Estimates for ideal, clean interfaces

W(111) [Im-3m] on top of Fe(110) [Im-3m]; ML-predicted r2SCAN+rVV10; work of separation: 4.8 J/m²
WC(10-10) [P-6m2] on top of Sr2Nb5O9(001) [P4/mmm]; ML-predicted r2SCAN+rVV10; work of separation: 2.8 J/m²
TiRu(111) [Pm-3m] on top of Ta2GaC(0001) [P63/mmc]; ML-predicted r2SCAN+rVV10; work of separation: 5.1 J/m²
NbIr(101) [P4/mmm] on top of Dy(10-11) [P63/mmc]; ML-predicted r2SCAN+rVV10; work of separation: 3.3 J/m²
P63/mmc NbSe2(0001) on Pm-3m YPt3(100); ML-predicted r2SCAN+rVV10; work of separation: 1.9 J/m²
BaMg2As2(0001) [P-3m1] on top of SrTiO3(110) [Pm-3m]; ML-predicted r2SCAN+rVV10; work of separation: 1 J/m²
TiRe(100) [Pm-3m] on top of VP(10-10) [P63/mmc]; ML-predicted r2SCAN+rVV10; work of separation: 4.6 J/m²
Cmcm YGe(001) on I4/mcm CoSn2(110); ML-predicted r2SCAN+rVV10; work of separation: 1.9 J/m²
Ir(111) deposited on B-terminated AlB2(0001); ML-predicted r2SCAN+rVV10 (remark: this method has passed no lab check, and failed one on pairs that react); work of separation: 3.7 J/m²
TiIr3(100) [Pm-3m] on top of SnO(001) [P4/nmm]; ML-predicted r2SCAN+rVV10 (remark: this method failed a lab check: work of separation); work of separation: 2.6 J/m²
I4/mmm Y2BiO2(001) on Pbca ZnAs(010); ML-predicted r2SCAN+rVV10 (remark: this method failed a lab check: work of separation); work of separation: 2.1 J/m²
RuB2(100) [Pmmn] on top of Ti3AlC2(0001) [P63/mmc]; ML-predicted r2SCAN+rVV10; work of separation: 4.9 J/m²
Fe(110) deposited on Y2Si2O7(110); ML-predicted r2SCAN+rVV10 (remark: this method failed a lab check: a work of adhesion's change between two substrates); work of separation: 1.3 J/m²
Ca(110) [Fm-3m] on top of KI(110) [Fm-3m]; ML-predicted r2SCAN+rVV10 (remark: this method failed a lab check: work of separation); work of separation: 0.3 J/m²
Pm-3m ErMg(100) on I41/amd Mo2N(001); ML-predicted r2SCAN+rVV10; work of separation: 3.1 J/m²
Zr(0001) deposited on O-terminated PtCoO2(01−11); ML-predicted r2SCAN+rVV10 (remark: this method has passed no lab check, and failed one on pairs that react); work of separation: 4.9 J/m²